| crystal | theory | remark | electron barrier [eV] |
|---|---|---|---|
| PtSi(101) (Pnma) on top of LiNbO2(0001) (P6_3/mmc) | ML-r²SCAN+rVV10 with HSE06 band edges | this method failed a lab check | 2.3 |
| Ti(0001) (P6_3/mmc) on top of Hg2GeSe4(001) (I-4) | ML-r²SCAN+rVV10 with HSE06 band edges | this method failed a lab check | 0.2 |